Surrogate-model predictions

A silver–hydrogen defect pair (Ag_W–H_i) in 2H-WSe2 was studied in ML-predicted HSE06, where its binding energy Eb for EF at the CBM (positive means attraction) equals 1.12 eV.